Predictions of a model fitted to DFT for materials that may not exist (not simulated directly)

- Mn2Zn5Cu5Ir6Pd6 (I-4), (102) surface: ML-RPBE E$_{ad}$ of H using RPBE -0.5 eV
- Zr$_2$CoNi (Fm$\bar{3}$m, cubic), (100)-oriented surface: ML-RPBE E$_{ad}$ of O using RPBE -2.5 eV